crystal	space group	case	functional	surface energy [J/m²]
tetragonal O4Sn3(001)	P42/mbc	-	ML-r2SCAN	0.3
rhombohedral LiLu2Te4(12-32)	R-3m	-	ML-r2SCAN+rVV10	0.4
tetragonal Cr2Ni11S20(111)	P-4m2	-	ML-r2SCAN	0.7
tetragonal BaO12Sr3Ti4(112)	P4/mmm	-	ML-r2SCAN	1.3
Ta4GaSi	P4/nbm	(201) surface	ML-r2SCAN	2.7
Cs2MgBi2	Cmcm	(010) surface	ML-r2SCAN	0.1
triclinic Mo15O48SeY16(001)	P-1	-	ML-r2SCAN+U+rVV10	1.7
orthorhombic CoTa3(021)	Pnma	-	ML-LDA	3.1
triclinic BaPb5Se7Sr(010)	P-1	-	ML-r2SCAN+rVV10	0.4
hexagonal ErHgPt(20-21)	P-62m	-	ML-r2SCAN	1.1
orthorhombic CrNiTa(110)	Imma	-	ML-r2SCAN	2.8
monoclinic Gd35N18Ti(11-1)	Cm	-	ML-r2SCAN	1.0